{"formula": "K3GdTi2O4N2", "sg": "C2/m", "xc": "ML-DFT (r2SCAN)", "shear modulus [GPa]": 45}
{"formula": "Y2RhZnAl4 intermetallic", "sg": "Amm2", "xc": "ML-DFT (r2SCAN)", "shear modulus [GPa]": 60}
{"formula": "STaTe", "sg": "P2/m", "xc": "ML-DFT (r2SCAN)", "shear modulus [GPa]": 19}
{"formula": "GaFeS3", "sg": "Pmm2", "xc": "ML-r2SCAN+rVV10", "shear modulus [GPa]": 22}
{"formula": "Cs3Ca2F7", "sg": "I4/mmm", "xc": "ML-DFT (r2SCAN)", "shear modulus [GPa]": 20}
{"formula": "HfCuMo2 intermetallic", "sg": "P4/mmm", "xc": "ML-DFT (r2SCAN)", "shear modulus [GPa]": 61}
{"formula": "InGa2Ge3", "sg": "R3m", "xc": "ML-DFT (r2SCAN)", "shear modulus [GPa]": 30}
{"formula": "lanthanum titanium rhodium antimonide La2TiRh4Sb3", "sg": "P6_3/m", "xc": "ML-DFT (r2SCAN)", "shear modulus [GPa]": 40}
{"formula": "bismuth tin sulfide Bi2Sn5S8", "sg": "P-3m1", "xc": "ML-r2SCAN+rVV10", "shear modulus [GPa]": 25}
{"formula": "Hg10S4Sc4Se9", "sg": "P2/c", "xc": "ML-DFT (r2SCAN)", "shear modulus [GPa]": 15}
{"formula": "strontium ruthenium hydride Sr2RuH6", "sg": "Fm-3m", "xc": "ML-r2SCAN+rVV10", "shear modulus [GPa]": 35}
{"formula": "ThMn3Te5", "sg": "P-3m1", "xc": "ML-DFT (r2SCAN)", "shear modulus [GPa]": 20}
{"formula": "actinium iridium sulfide AcIrS3", "sg": "Pnma", "xc": "ML-DFT (r2SCAN)", "shear modulus [GPa]": 47}
{"formula": "strontium zinc molybdenum oxide Sr2ZnMoO6", "sg": "R-3m", "xc": "ML-DFT (r2SCAN)", "shear modulus [GPa]": 49}
{"formula": "P3S2TeY6", "sg": "C2/m", "xc": "ML-r2SCAN+rVV10", "shear modulus [GPa]": 58}
{"formula": "Cs6ZrBa8 intermetallic", "sg": "Pa-3", "xc": "ML-r2SCAN+rVV10", "shear modulus [GPa]": 4.6}